ML estimates for real and hypothetical materials (not calculations).

| Crystal | Method | n-SBH [eV] |
|---|---|---|
| W(110)/Li$_2$O(110) interface | ML-r2SCAN+rVV10 with HSE06 band edges | 2.87 |